WBeZn₂N₄ [I4̄] / ML-r2SCAN / phonon free energy at 100 K 78.1 meV/atom
MoScAsO₆ [P312] / ML-r2SCAN+U / phonon free energy at 100 K 71.1 meV/atom
Bi₃CaGe₃As₅O₂₄ [P3] / ML-r2SCAN / phonon free energy at 100 K 73.0 meV/atom
Ta₂SrSi₄O₁₄ [Amm2] / ML-r2SCAN / phonon free energy at 100 K 86.6 meV/atom
Mg₂ZnSiNiGeO₈ [P4₁22] / ML-r2SCAN+U / phonon free energy at 100 K 78.9 meV/atom
RbGe3 [I-4m2] / ML-r2SCAN / phonon free energy at 100 K 15.2 meV/atom
Cu2MnSnSe2Te2 [C2] / ML-r2SCAN / phonon free energy at 100 K 16.5 meV/atom
TbNaAs₂S₆ [P1̄] / ML-r2SCAN / phonon free energy at 100 K 32.9 meV/atom
Hf₆PaGdO₁₆ [P1] / ML-r2SCAN / phonon free energy at 100 K 62.6 meV/atom
RuAsO [P21/c] / ML-r2SCAN / phonon free energy at 100 K 54.0 meV/atom
CdGe₆Te₇ [Cm] / ML-r2SCAN / phonon free energy at 100 K 9.5 meV/atom
Ca₃Na₂Ge₃O₁₀ [C2/c] / ML-r2SCAN / phonon free energy at 100 K 64.1 meV/atom
Hf₂MgSr₂O₇ [C2/c] / ML-r2SCAN / phonon free energy at 100 K 56.4 meV/atom
Cu₂KF₅ [Imma] / ML-r2SCAN+U / phonon free energy at 100 K 41.1 meV/atom
CdU₂P₄O₁₄ [P1̄] / ML-r2SCAN+U / phonon free energy at 100 K 85.1 meV/atom
AlLiB₁₄ [Imma] / ML-r2SCAN / phonon free energy at 100 K 120.3 meV/atom